Estimated by a model fitted to DFT

Formula, Symmetry, Case, Method, Result
cassiterite (SnO2), -, pair made of substitutional Ga on the Sn site and substitutional La on the Sn site, ML-HSE06, "complex binding energy (EF = Ev + Eg/2, > 0 is attractive) 0 eV"
diamond cubic Si, Fd-3m, Au on Si's site next to Pd on Si's site, estimated HSE06, "complex binding energy (Au_Si^{0} + Pd_Si^{0} -> (Au_Si-Pd_Si)^{0}, > 0 is attractive) 1.51 eV"
InP, -, "migration of the Ti interstitial, neutral charge state", ML-HSE06, migration barrier 1.16 eV
2H-WSe2, -, pair made of substitutional F on the Se site and interstitial N, ML-HSE06, "complex binding energy (EF = Ev + Eg/2, > 0 is attractive) 1.33 eV"